Estimates, from a fitted model

For each compound: ML-estimated band gap [eV]; ML-estimated atomic volume [Å³]
CuCrRb2Se4 = 0.95 29
SnY2S4 = 1.86 24
Fm-3m Mg0.5Te1.5Sn = 0.58 30
LiPBr2O8 = 4.87 14.1
Hg9As3Pt2Se12F11 = 2.04 22
I-4 Ag2SiTe4Zn = 1.61 29
Zr2GeMoO7 = 2.22 11.6
Lu0.08Er1.92Sn2O7 = 4.85 12.5